Estimated by a model fitted to DFT

According to ML-r2SCAN+rVV10, NbIr₃(111) [Pm-3m] on top of La₂Pd₂O₅(110) [P4₂/m] (remark: this method failed a lab check: work of separation) has a work of separation of 2.1 J/m².
According to ML-r2SCAN+rVV10, copper(II) sulfide (0001) [P6₃/mmc] on top of tantalum diarsenide (20-1) [C2/m] has a work of separation of 1.1 J/m².
At the ML-r2SCAN+rVV10 level, CuAl(10-1) [C2/m] on top of CaAg(010) [Cmcm] shows a work of separation of 2.3 J/m².
At the ML-r2SCAN+rVV10 level, TiAl(101) on Mo2C(111) (ζ-Fe2N structure) (remark: this method has passed no lab check, and failed one on pairs that react) shows a work of separation of 3.8 J/m².
At the ML-r2SCAN+rVV10 level, zirconium germanate (001) [I4₁/a] on top of beryllium silicon nitride (010) [Pna2₁] shows a work of separation of 3.1 J/m².
At the ML-r2SCAN+rVV10 level, NaErS₂(10-14) [R-3m] on top of Si₃Ge(110) [P-4m2] [diamond structure (100)] shows a work of separation of 0.9 J/m².
According to ML-r2SCAN+rVV10, I41/a CaZnF4(001) on Pca21 HfO2(100) has a work of separation of 2.3 J/m².
At the ML-r2SCAN+rVV10 level, potassium(100) [Im-3m] on top of tantalum disulfide (0001) [P6₃/mmc] shows a work of separation of 1.6 J/m².